{"formula": "FeSbSe", "sg": "P21/c", "case": "Cl on Se's site", "xc": "ML-r2SCAN with HSE06 band edges", "remark": "further charges may be stable", "donor level (0/1+) above Ev [eV]": 0.6}
{"formula": "tetragonal Rh2Co2TiVSi2", "sg": "I-4m2, tetragonal", "xc": "ML-r2SCAN", "K0 [GPa]": 227}